Output of a DFT surrogate for possibly hypothetical materials

At the ML-r²SCAN level, MnSi<sub>2</sub>Th in #63 shows a shear modulus of 72 GPa. At the ML-r2SCAN+rVV10 level, Cu<sub>2</sub>In<sub>2</sub>S<sub>4</sub>Sb<sub>4</sub>Se<sub>3</sub>Te<sub>4</sub> in #164 shows a bulk modulus of 39 GPa.